Estimates from a network trained on simulations for known or invented materials (not simulated directly).

| Compound | Symmetry | System | Functional | Remark | Result |
|---|---|---|---|---|---|
| tetragonal MgTaO2(001) | I41/amd, #141 | - | ML-RPBE | - | RPBE adsorption energy of O -1.5 eV |
| Ag(111) contact to Cr2O3(01-12) | - | - | ML-r2SCAN+rVV10 with HSE06 band edges | this method failed a lab check | electron barrier height 1.8 eV |
| trigonal Ba3MgTiWO9 | P3m1, #156 | - | ML-DFT (r2SCAN) | - | E_f -3.1 eV per atom |
| chalcopyrite-type ZnSnSb2(116) | - | - | ML-r2SCAN+rVV10 | - | γ_surf 0.7 J/m^2 |
| a-WVB (atomic ratio W:V:B = 70:22:8) | - | - | ML-DFT (r2SCAN) | a learned potential made the glass | energy of formation from the elements 0.2 eV per atom |
| Pd in the Al matrix (T = 550 K) | - | - | ML-DFT (r2SCAN) | - | segregation free energy at grain boundaries (ΔF_seg) -0.4 eV |
| orthorhombic CH10BiFN2O6P2 | Cmcm, #63 | - | ML-r2SCAN+rVV10 | - | predicted band gap 4.6 eV |
| rhombohedral ZnAlPTe | R3m, #160 | - | ML-r2SCAN+rVV10 | - | isotopically pure average lattice thermal conductivity at 300 K (r2SCAN, BTE) 25 W/(m K) |
| Li3CuS2 | Ibam | - | ML-DFT (r2SCAN) | - | high-frequency relative permittivity 4.6 |
| monoclinic YAcBe2O5 | Cc, #9 | - | ML-DFT (r2SCAN) | - | high-frequency relative permittivity 3.9 |
| trigonal HgPaTaO6 | P-31c, #163 | - | ML-hybrid DFT (HSE06) | - | predicted band gap 3.6 eV |
| monoclinic ThGe2MoO9 | P21, #4 | - | ML-HSEsol | - | predicted band gap 4.1 eV |
| TiSi | P213 | neutral Ti vacancy, Ti-rich | ML-DFT (r2SCAN) | - | E_form 3.3 eV |
| tetragonal Sc7FeC16 | P4/mmm, #123 | - | ML-r2SCAN, quasi-harmonic to first order | - | mean linear thermal expansion coefficient at 300 K from r2SCAN 8 ppm/K |
| Pbcn W2C(101) on P-3m1 BaMg2P2(10-11), fit 3 | - | - | ML-r2SCAN+rVV10 with HSE06 band edges | this method failed a lab check | electron barrier height 0.1 eV |
| hexagonal Rb2Ni2Si2O7(10-10) | P63/mcm, #193 | - | ML-r2SCAN+U | - | valence band maximum below the vacuum level 3.9 eV |
| monoclinic KC3O4N5 | P21/c, #14 | at 300 K | ML-DFT (r2SCAN) | - | phonon thermal conductivity of the isotopically pure crystal 0.9 W/(m K) |
| orthorhombic La2PtO4 | Cmce, #64 | - | ML-hybrid DFT (HSE06) | - | predicted band gap 1.7 eV |
| monoclinic Pd6Au3Te | P21/m, #11 | - | ML-DFT (r2SCAN) | - | predicted band gap 0.0 eV |
| CdInON | Pca21 | - | ML-HSE06 with spin-orbit coupling where it matters, over all directions | - | CBM effective mass 0.11 m_e |
| triclinic CsSbH2Cl8 | P-1, #2 | Cs-site La (LaCs) | ML-hybrid DFT (HSE06) | further charges may be stable | acceptor level (1-/0) above E_v 3.0 eV |
| amorphous Al36B33Ti28Pb3 oxide | - | - | ML-r2SCAN with HSE06's shift | a learned potential made the glass; this method failed a lab check | predicted Tauc gap energy E_T 4.3 eV |
| tetragonal HfZn8(101) | I4/mmm, #139 | - | ML-DFT (r2SCAN) | - | vacuum work function 4.3 eV |
| cubic LaNi2MoN3 | Im-3, #204 | - | ML-DFT (r2SCAN) | - | mean linear CTE at 300 K 8 ppm/K |